formula	space group	system	functional	work function [eV]
YCoGa3Ge	I4/mmm	(101) surface	ML-r²SCAN	4.0